Machine-learning estimates, not calculations

Formula & Theory & Remark & Work of separation [J m-2] \\
\hline
cubic In$_{2}$O$_{3}$(110) covered by full-Heusler Co$_{2}$MnSn(110) & ML-estimated r2SCAN+rVV10 & this method failed a lab check: work of separation & 1.97 \\
face-centered cubic Pt(111) covered by monoclinic CoGe(110) & ML-estimated r2SCAN+rVV10 & - & 3.86 \\
Fd-3m LiGa(111) on Fm-3m ScB12(111) & ML-estimated r2SCAN+rVV10 & - & 2.63 \\
rhombohedral Th$_{3}$N$_{4}$(0001) covered by monoclinic Ag$_{2}$SiS$_{3}$(10$\bar{1}$) & ML-estimated r2SCAN+rVV10 & - & 0.65 \\
tetragonal NdOBr(001) covered by cubic Co$_{2}$MnSi(110) & ML-estimated r2SCAN+rVV10 & this method failed a lab check: work of separation & 0.3 \\
tetragonal NbPd$_{3}$(001) covered by MgCu2-type ZrW$_{2}$(110) & ML-estimated r2SCAN+rVV10 & - & 4.96 \\
trigonal SrMg$_{2}$Sb$_{2}$(10$\bar{1}$1) covered by orthorhombic Pd$_{3}$B(001) & ML-estimated r2SCAN+rVV10 & this method failed a lab check: work of separation & 1.65 \\
rhombohedral KYS$_{2}$(10$\bar{1}$4) covered by orthorhombic P$_{2}$O$_{5}$(100) & ML-estimated r2SCAN+rVV10 & - & 0.31 \\
tetragonal NbP(001) covered by orthorhombic Fe$_{3}$Al$_{2}$Si$_{4}$(021) & ML-estimated r2SCAN+rVV10 & - & 4.03 \\
cubic BeS(110) covered by hexagonal close-packed Os(0001) & ML-estimated r2SCAN+rVV10 & this method failed a lab check: work of separation & 1.65 \\
tetragonal Nb$_{4}$O$_{5}$(100) covered by cubic LaRu$_{2}$(111) & ML-estimated r2SCAN+rVV10 & - & 3.58 \\
orthorhombic perovskite BaTiO$_{3}$(010) covered by rhombohedral AlF$_{3}$(11$\bar{2}$0) & ML-estimated r2SCAN+rVV10 & - & 1.43 \\
tetragonal BaCu$_{2}$O$_{2}$(100) covered by D03 Fe$_{3}$Si(110) & ML-estimated r2SCAN+rVV10 & this method failed a lab check: work of separation & 1.58 \\
Re(0001)/B-terminated VB$_{2}$(0001) stack & ML-estimated r2SCAN+rVV10 & this method has passed no lab check, and failed one on pairs that react & 4.88 \\
cubic YbHg(110) covered by orthorhombic HfSi(001) & ML-estimated r2SCAN+rVV10 & - & 2.04 \\
orthorhombic ZrSi(010) covered by tetragonal NbPd$_{3}$(001) & ML-estimated r2SCAN+rVV10 & - & 4.73 \\